| crystal | space group | system | method | remark | result |
|---|---|---|---|---|---|
| Mo(110) bonded to ZrO2-terminated BaZrO3(001) | - | - | ML-r²SCAN+rVV10 with HSE06 band edges | - | n-SBH 1.1 eV |
| Nb2O8SrTh | I-4 | - | ML-r²SCAN | - | compression modulus 117 GPa |
| aluminum nitride | F-43m | point defect Si_Al | an ML model of the study of a defect (r²SCAN, against HSE06's band edges, with one trapped carrier's self-interaction removed) | further charges may be stable | defect formation energy for a midgap Fermi level, minimized over the allowed atomic chemical potentials -1.0 eV |
| cubic perovskite potassium manganese chloride | - | (100) face, from the bulk band edges | ML-r²SCAN+U | - | VBM depth below vacuum 6.4 eV |
| a-Si74N26 (density 2.442 g/cm³) | - | - | ML-r²SCAN+rVV10 | a learned potential made the glass | Young modulus 140 GPa |
| a-Ge25As33Te36Se6 | - | - | ML-r²SCAN+D3 | a learned potential made the glass | ΔE_form 0.1 eV atom⁻¹ |
| Ag2AuLaZn | I-4m2 | - | ML-r²SCAN | - | shear modulus 13 GPa |
| In3Sr | P6_3/mmc | - | ML-r²SCAN | - | electron-phonon resistivity at 300 K 35 μΩ-cm |
| Nb2Se8TeV | P2_1/m | - | ML-r²SCAN+rVV10 | - | estimated Eg 0.0 eV |
| a-Sn0.76Zr0.24O1.479N0.347 | - | - | ML-r²SCAN with HSE06's shift | a learned potential made the glass; this method failed a lab check | estimated Tauc-plot optical bandgap 2.6 eV |
| Al2S2Te2Zn | C2 | - | ML-QSGW | - | estimated Eg 3.7 eV |
| B2Ba2MgO6 | R-3m | (10-14) face | ML-RPBE | - | DFT (RPBE) adsorption energy for N* 2.6 eV |
| AlP1−xSbx (x = 0.375)/Si1−xGex (x = 0.53125), (110) orientation, at the in-plane lattice constant of Si0.21875Ge0.78125 | - | - | ML-HSE06 + SOC | this method failed a lab check | conduction band offset (second layer relative to the first layer) 0.2 eV |
| SrZrTeS6 | P312 | Te vacancy | ML-HSE06 | further charges may be stable | (0/1+) defect level above the top of the valence band 0.9 eV |
| amorphous 69HfO2·21SiO2·10ZrO2 | - | - | ML-r²SCAN+rVV10 | a learned potential made the glass | volumetric mass density 7.6 g/cm^3 |
| PbZrxSn1−xO3 (x = 0.25)/YInO3, (001) orientation, at the in-plane lattice constant of La0.5Bi0.5AlO3 | - | - | an ML model of a dielectric-dependent hybrid + SOC | this method failed a lab check | conduction band offset (second layer relative to the first layer) 1.2 eV |